Pb2RhO2(SO3)2Cl (P21), antisite Pb on the Rh sublattice (Pb_Rh), under the most favorable growth conditions for the defect | ML-r2SCAN with HSE06 band edges (remark: further charges may be stable) | defect formation energy E^f for a mid-gap Fermi level: 0.93 eV
B6As (boron subarsenide) (R-3m), O-on-As substitution (O_As), under the most favorable growth conditions for the defect | ML-r2SCAN with HSE06 band edges (remark: further charges may be stable) | defect formation energy E^f for a mid-gap Fermi level: 4.03 eV
Zn4MnSe5 (R3m), K-on-Mn substitution (K_Mn), under the most favorable growth conditions for the defect | ML-r2SCAN with HSE06 band edges (remark: further charges may be stable) | defect formation energy E^f for a mid-gap Fermi level: 1.77 eV
Ti2Pt2SnSi (Pm), Nb-on-Si substitution (Nb_Si), under the most favorable growth conditions for the defect | ML-r2SCAN with HSE06 band edges (remark: further charges may be stable) | defect formation energy E^f for a mid-gap Fermi level: 1.63 eV
WS2 (tungsten disulfide) (P63/mmc), Zn-on-W substitution (Zn_W) | an ML model of the study of a defect (r2SCAN+rVV10, against HSE06's band edges) (remark: further charges may be stable) | defect formation energy at mid-gap under the most favorable growth conditions: 3.04 eV
α-magnesium nitride, interstitial H atom (H_i), under the most favorable growth conditions for the defect | ML-r2SCAN with HSE06 band edges (remark: further charges may be stable) | defect formation energy E^f for a mid-gap Fermi level: 0.33 eV
MgS (F-43m), Br on S's site | an ML model of the study of a defect (r2SCAN+rVV10, against HSE06's band edges) (remark: further charges may be stable) | defect formation energy at mid-gap under the most favorable growth conditions: -0.32 eV
GeSiS4 (I-4), Al-on-Si substitution (Al_Si) | an ML model of the study of a defect (r2SCAN, against HSE06's band edges, with one trapped carrier's self-interaction removed) (remark: further charges may be stable) | defect formation energy at mid-gap under the most favorable growth conditions: 0.25 eV